Machine-learning estimates, not calculations

Crystal; Method; Remark; Interfacial work of separation [J m-2]
Fm-3m TiN (100)/Pmmm KAuO2 (001) stack; ML-r2SCAN+rVV10; this method failed a lab check: work of separation; 0.22
Fd-3m ZrW2 (111)/P-3m1 MgI2 (0001) stack; ML-r2SCAN+rVV10; this method failed a lab check: work of separation; 0.59
Pmmn RuB2 (100)/R-3m Sr2NI (0001) stack; ML-r2SCAN+rVV10; this method failed a lab check: work of separation; 0.43
Im-3m V (110)/Fm-3m HfN (100) stack; ML-r2SCAN+rVV10; -; 3.44
Pnma Co2Si (001)/Fm-3m SrO (100) stack; ML-r2SCAN+rVV10; this method failed a lab check: work of separation; 1.41
P6_3/mmc Mo2GaC (10-12)/P4_2/mnm GeO2 (110) stack; ML-r2SCAN+rVV10; this method failed a lab check: work of separation; 1.61
Pbcn W2C(101) on R-3m RbTmS2(0001); ML-r2SCAN+rVV10; this method failed a lab check: work of separation; 0.51
Pm-3m NbO (100)/Fdd2 Ba3P4 (100) stack; ML-r2SCAN+rVV10; this method failed a lab check: work of separation; 2.83
R-3m PtCoO2 (01-12)/R-3m SrCN2 (11-20) stack; ML-r2SCAN+rVV10; this method failed a lab check: work of separation; 1.53
I-42d CuBSe2 (110)/P4/nmm BiOF (001) stack; ML-r2SCAN+rVV10; -; 0.41
Cmc2_1 Bi2SiO5 (100)/F-43m AlAs (110) stack; ML-r2SCAN+rVV10; -; 2.05
Pmc2_1 ScAlN2 (100) [wurtzite (11-20)]/P6_3mc AlN (10-10) stack; ML-r2SCAN+rVV10; -; 2.12
Fe(110) on SnO2-ended BaSnO3(001) (cubic perovskite structure); ML-r2SCAN+rVV10; this method failed a lab check: a work of adhesion's change between two substrates; 2.36